Surrogate-model predictions

Q: What does ML-estimated r²SCAN+rVV10 give for a film of Sc2C (0001) on SrAgP (0001) (remark: this method failed a lab check: work of separation)?
A: The work of separation is 2.21 J/m².

Q: What does ML-estimated r²SCAN+rVV10 give for a film of Co3O4 (100) on BaCu2O2 (001)?
A: The work of separation is 2.86 J/m².